Values estimated by a neural network for known or invented materials

## monoclinic Ba3Ti4GaBi4B3O23 [Cc, no. 9]
ML-HSE06 results
predicted smallest direct band-gap energy Eg,dir: 4.03 eV

## rhombohedral Ca3Hf4Cd3Sn2O18 [R-3c, no. 167]
ML-r²SCAN+U results
predicted smallest direct band-gap energy Eg,dir: 3.41 eV